SrLaAuS$_3$ [Cmcm, orthorhombic] by ML-r2SCAN+rVV10 → estimated band gap 2.0 eV